Machine-learning estimates for real and hypothetical materials (not first-principles results):

formula & space group & system & method & remark & result \\
\hline
HgZr(BO3)2 & R-3 & O migration by the vacancy mechanism, charge: -2, path: the easiest & ML-HSE06 on a learned potential's paths & - & migration barrier 0.9 eV \\
Lu2OS2 & P21/c & S vacancy & ML-hybrid DFT (HSE06) & further charges may be stable & transition level above valence band (+1/0) 2.7 eV \\
Zr$_4$InSbN$_2$(11-22) slab & P-6m2 & - & ML-DFT (r2SCAN) & - & surface energy 1.4 J/m2 \\
GeZn$_3$S$_4$ & Pmn2$_1$ & substitutional aluminum on the zinc site ($\mathrm{Al_{Zn}}$) & an ML model of the study of a defect (r2SCAN, against HSE06's band edges) & further charges may be stable & defect's formation energy in mid-gap, under the growth that favours it 0.5 eV \\
strontium calcium oxide SrCaO$_2$ & Ama2 & - & ML-r2SCAN+rVV10 & - & estimated band gap 3.7 eV \\
Sr3Pd7B2 & R-3m & (10-17) surface & ML-DFT-PBEsol & - & surface energy 1.2 J/m2 \\
calcium aluminum arsenide Ca$_3$Al$_2$As$_4$ & C2/c & (10-1)-oriented surface, from the bulk band edges & ML-DFT (r2SCAN) & - & ionization energy 4.0 eV \\
Sr-Cu-Zn compound SrCu$_5$Zn$_7$ & Imm2 & - & ML-DFT (r2SCAN) & - & estimated band gap 0.0 eV \\
Mo-Ni-Rh compound MoNi$_2$Rh$_6$ & C2/m & pair of Mo_Rh and Rh_Mo antisite defects, charge: 0 & ML-DFT (r2SCAN) & - & energy to exchange two nearby atoms 0.3 eV \\
LiTl₂US₄ & P2₁3 & - & ML-r2SCAN+rVV10 & without LO-TO splitting & top optical phonon 378 cm-1 \\
monolayer WSi2N4 on TiC(100) & - & - & ML-r2SCAN+rVV10 & - & unrelaxed work of separation 0.4 J/m² \\
Td-MoTe$_2$/WS$_2$ monolayer contact & - & - & ML-r2SCAN+rVV10 & - & unrelaxed work of separation 0.3 J/m² \\
Co$_2$Si$_4$O$_{11}$ & P-1 & - & ML-r2SCAN+U+rVV10 & - & energy of formation -2.5 eV/atom \\
zirconium vanadium selenide Zr$_4$VSe$_4$ & I4/m & - & ML-r2SCAN, quasi-harmonic to first order & - & mean linear thermal expansion at 300 K by r2SCAN 11 10⁻⁶/K \\
Bi(0001) on a NaCl(001) substrate & - & - & ML-r2SCAN+rVV10 & this method failed a lab check & work of separation 0.2 J/m² \\
Al$_2$AsP & P3m1 & pair of Al_As and As_Al antisite defects, charge: 0 & ML-DFT (r2SCAN) & - & energy to exchange two nearby atoms 4.3 eV \\